Estimates, from a fitted model

For each compound: ML-estimated bandgap [electron volts]; ML-estimated average atomic volume [Å³]; ML-estimated relative permittivity; ML-estimated thermal conductivity [W/(m K)]; ML-estimated Debye temperature [K]
Bi1.96Ti0.04O3 (space group C2/m), 3.04 16.48 44.1 1.1 227
YTl6SbS6, 1.57 27.1 38.0 0.39 143
Cu0.5Ge0.99Sn0.01Pb1.75S4, 1.53 23.6 32.6 0.60 205
CsAlS2, 4.70 29.9 7.4 1.5 187
Ag4SiSe4, 1.78 23.1 12.9 0.24 146
O15P5Pb2Tl, 4.71 14.15 15.8 1.2 313
Cd0.98Al0.02O, 2.59 13.00 18.3 6.7 337
SrTaO2N0.92S0.08, 2.17 13.32 68 3.7 465